Surrogate-model predictions

compound  space group  system  method  result
wurtzite GaN  P63mc  Be on Ga's site next to interstitial Mn  ML-estimated HSE  E_bind (isolated defects minus complex) for Fermi energy at mid-gap 2.06 eV
diamond cubic Si  -  B-N pair (B_Si–N_i)  ML-predicted HSE  E_bind (isolated defects minus complex) for Fermi energy at the valence band edge 1.24 eV
c-In2O3  -  S-Ti pair (S_O–Ti_In)  ML-estimated HSE  E_bind (isolated defects minus complex) for (S_O–Ti_In)^3+ formed from S_O^2+ + Ti_In^+ -0.32 eV
wurtzite AlN  P63mc  Nb on Al's site next to interstitial Al  surrogate HSE  E_bind (isolated defects minus complex) for (Nb_Al–Al_i)^- formed from Nb_Al^0 + Al_i^- 2.86 eV
cubic Sc2O3  Ia-3  O on Sc's site next to a vacancy of O  estimated HSE  E_bind (isolated defects minus complex) for (O_Sc–V_O)^2+ formed from O_Sc^0 + V_O^2+ 1.4 eV
4H-SiC  P63mc, no. 186  Ge-K pair (Ge_Si–K_i)  ML-estimated HSE  E_bind (isolated defects minus complex) for (Ge_Si–K_i)^+ formed from Ge_Si^0 + K_i^+ 0.07 eV
C  Fd-3m  Ge on C's site next to interstitial Be  ML-estimated HSE  E_bind (isolated defects minus complex) for (Ge_C–Be_i)^+ formed from Ge_C^0 + Be_i^+ -0.12 eV
zincblende Si0.5Ge0.5  F-43m, no. 216  Sn-Li pair (Sn_Ge–Li_i), an ordered alloy  ML-predicted HSE  E_bind (isolated defects minus complex) for Fermi energy at mid-gap 0.09 eV
rutile SnO2  P42/mnm, no. 136  K-Zn pair (K_Sn–Zn_Sn)  surrogate HSE  E_bind (isolated defects minus complex) for (K_Sn–Zn_Sn)^2- formed from K_Sn^- + Zn_Sn^- 1.28 eV
orthorhombic Si2N2O  Cmc21, no. 36  Al-S pair (Al_Si–S_O)  ML-predicted HSE  E_bind (isolated defects minus complex) for (Al_Si–S_O)^3+ formed from Al_Si^+ + S_O^2+ 2.75 eV
monoclinic HfO2  -  Al-Fe pair (Al_Hf–Fe_i)  ML-estimated HSE  E_bind (isolated defects minus complex) for (Al_Hf–Fe_i)^- formed from Al_Hf^- + Fe_i^0 0.66 eV
A-La2O3  -  Sn-Be pair (Sn_La–Be_i)  ML-estimated HSE  E_bind (isolated defects minus complex) for Fermi energy at mid-gap 0.34 eV